# Surrogate-model predictions (not first-principles results)

When H vacancy in SrH2 (Pnma) is calculated with ML-DD-RSH-CAM (remark: further charges may be stable), the acceptor ionization energy (0/-) is 4.7 eV.